Surrogate-model predictions for materials that may not exist (not simulated directly):

With ML-r2SCAN, we obtain for amorphous Co0.62Ba0.2Y0.11P0.07 (remark: a learned potential made the glass) a formation energy of -0.1 eV/atom. Calculations on amorphous Zn0.75Ti0.14Te0.11O1.25 with ML-r2SCAN (remark: a learned potential made the glass) yield an ε(0) of 16. Calculations on Cs2TaF7 in C2/c with ML-HSE06 yield a clamped-ion dielectric permittivity ε(∞) of 2.2. With ML-r²SCAN+rVV10 with HSE06 band edges, we obtain for GaP(100) covered by Rh2O3(100) a band offset VBM(Rh2O3) − VBM(GaP) of -0.6 eV. With ML-r²SCAN+rVV10, we obtain for amorphous Al0.57Si0.37Ti0.06O1.71 (remark: a learned potential made the glass) a formation energy of -3.1 eV/atom. Calculations on a film of Ag(110) on Al4CO4(110) with ML-r²SCAN+rVV10 with HSE06 band edges (remark: this method failed a lab check) yield a Schottky barrier to the conduction band of 2.4 eV. With ML-r2SCAN, we obtain for the (010) surface of KY4Sn5 in Cmcm an E_surf of 0.1 J m⁻². Calculations on the Va_N^{0} defect in In2N3Y in No. 12 (nitrogen chemical potential at its upper limit) with ML-r2SCAN yield a defect formation energy of 1.4 eV. Calculations on Cs2I6KY in No. 225 with ML-HSE06 yield an estimated E_gap of 4.4 eV. With ML-HSE06+SOC, we obtain for the AlGaSb (Al fraction 0.5625)–InAsP (P fraction 0.0625) heterointerface (substrate: In0.81Al0.19As(001)) (remark: this method failed a lab check) a band offset CBM(InAs0.9375P0.0625) − CBM(Al0.5625Ga0.4375Sb) of -1.2 eV. With ML-r²SCAN+rVV10, we obtain for Nb2AlC(10-10)/TaRu(110) (remark: this method failed a lab check) a work of separation of 3.5 J m⁻². With ML-HSE06, we obtain for the AsLiMg(001) surface in No. 129 (from the bulk band edges) an IP of 3.9 eV. Calculations on Mn in dilute solid solution in Zr in No. 191 with ML-r2SCAN yield a solution energy E_sol (elemental solute reference) of 0.4 eV. With ML-r2SCAN, we obtain for ordered Hf0.9375Ti0.0625O2 in No. 229 an estimated E_gap of 3.1 eV. With ML-HSE06+SOC, we obtain for In0.375Al0.5Ga0.125N/Mg0.375Zn0.625O on Cd0.25Zn0.75O(0001) (remark: this method failed a lab check) a band offset VBM(In0.375Al0.5Ga0.125N) − VBM(Mg0.375Zn0.625O) of 0.3 eV. Calculations on the Va_Ti defect in Ag2SSe2Ti in No. 36 with ML-HSE06 (remark: further charges may be stable) yield a transition level ε(0/1+) measured from the VBM of 0.2 eV.